Surrogate-model predictions for known or invented materials (not calculations):

We ran ML-r2SCAN with HSE06 band edges on ScAg on AlSb(001) (remark: this method failed a lab check) and found that its electron Schottky barrier is 0.67 eV.
When Mo on ZnO(000-1) is calculated with ML-r2SCAN, the interfacial energy γ is -0.28 J/m2.